Tc on amorphous HfSiO4 was studied in ML-r²SCAN (remark: a learned potential made the glass; this method failed a lab check), where its effective gate work function φ_m,eff equals 4.33 eV.